formula, space group, theory, bulk-to-shear modulus ratio
CoZnIn, Pmmm, ML-r²SCAN, 1.7
NaHoO2, R-3m, ML-r²SCAN, 1.6
Fe3Sc4BS6, "Cm, no. 8", ML-r²SCAN, 1.7
Fe3NaK2O6, "Cmc21, no. 36", ML-r2SCAN+U, 2.3
In3Rh2NiMg3, "P-62m, no. 189", ML-r²SCAN, 2.5
V2MgSiO8, "I-42d, no. 122", ML-r2SCAN+U, 2.8
Na2C2O5, P1, ML-r²SCAN, 2.2
Zn3IrCa2, "P63/mmc, no. 194", ML-r²SCAN, 2.3
ZnPd9Mg2, "P4/mmm, no. 123", ML-r²SCAN, 3.9
W3Hg4Be2O15, "I222, no. 23", ML-r²SCAN, 2.9
FeTa3B7, "Cmcm, no. 63", ML-r²SCAN, 1.4
PdSn2CoTb2, "Pnma, no. 62", ML-r²SCAN, 2.0
VCuF6, "P-1, no. 2", ML-r2SCAN+U, 1.05
In3V3Al24O44, "P-1, no. 2", ML-r²SCAN, 1.9
KSb, "P212121, no. 19", ML-r2SCAN+rVV10, 2.2
Ba3ZrTi2O9, Pmm2, ML-r²SCAN, 1.6
Ga2Ag2Te3Se, "C2, no. 5", ML-r2SCAN+rVV10, 3.0
Sc4AsPTe2, "P2/m, no. 10", ML-r²SCAN, 1.5
Al2CoNi13Bi2P2, P4/mmm, ML-r²SCAN, 2.3
CaCrPdP2, I-4m2, ML-r²SCAN, 2.0
Zr2MnZn, P4/mmm, ML-r²SCAN, 2.3
Sn4Zn2Mg6Y9La3, "P-3c1, no. 165", ML-r²SCAN, 1.7
Sn4Ru4Tm3, "R-3m, no. 166", ML-r²SCAN, 2.3